ML estimates for materials that may not exist (not calculations):

When monoclinic Sr₄SbPPt (Pm) is calculated with ML-r2SCAN, the effective mass of electrons is 0.51 m₀.
When orthorhombic ScAgTe₂ (Pnma) is calculated with ML-r2SCAN, the high-frequency dielectric constant ε_∞ (r2SCAN) is 11.6.
When a-La₂O₃-Al₂O₃-SiO₂-TiO₂ (molar ratio 39.8:16.4:28.1:15.6) is calculated with ML-r2SCAN (remark: a learned potential made the glass), the E_form is -3.44 eV/atom.
We ran ML-r2SCAN on rhombohedral ThTa₂C₂(101̄1) surface (R3̄m) and found that its γ_surf is 2.29 J/m2.
We ran ML-r2SCAN+rVV10 on PrCd(100) deposited on LaRh(010) (remark: this method failed a lab check) and found that its work per unit area to separate the interface into two free surfaces is 1.73 J/m2.
When La3ScSe6N12 (Cm) is calculated with ML-r2SCAN, the isotopically pure average lattice thermal conductivity at room temperature (r2SCAN, BTE) is 1.72 W m-1 K-1.
When orthorhombic Gd₂CrPuO₈ (Cmmm) is calculated with ML-r2SCAN, the formation energy is -3.02 eV/atom.
We ran ML-r2SCAN+rVV10 on a dilute substitutional B atom (BP) in orthorhombic P (Cmce) and found that its solution energy relative to the elemental solute is 0.88 eV.